ML estimates (not simulated directly):

Within ML-r2SCAN+U, SrGa2CrF8 in Cmmm is found to have a shear elastic modulus of 21.3 GPa.
Ti₂CCl₂/SnSe₂ monolayer was studied in ML-r2SCAN+rVV10 with HSE06 band edges (remark: this method failed a lab check), where its ΦBn equals 0.20 eV.
Within ML-r2SCAN+rVV10 with HSE06 band edges, P63/mmc MnBi(10-10) on I-42d SiO2(100) (remark: this method failed a lab check) is found to have a ΦBn of 2.95 eV.
amorphous Hf61Al26Sc13 oxynitride with 50% N was studied in ML-r2SCAN+rVV10 (remark: a learned potential made the glass), where its modulus of elasticity in tension equals 163 GPa.